ML estimates for real and hypothetical materials (not first-principles results)

With ML-r2SCAN, we obtain for Ba in Al at 400 K a free energy change per solute atom on segregation from the bulk to grain boundaries of -2.27 eV. With ML-r2SCAN, we obtain for the Ni host with Ir solute at T = 850 K a free energy change per solute atom on segregation from the bulk to grain boundaries of -0.20 eV. With ML-r2SCAN, we obtain for the Co host with Li solute at T = 400 K a free energy change per solute atom on segregation from the bulk to grain boundaries of -0.28 eV. With ML-r2SCAN, we obtain for the Cu host with Be solute at T = 550 K a free energy change per solute atom on segregation from the bulk to grain boundaries of -0.40 eV.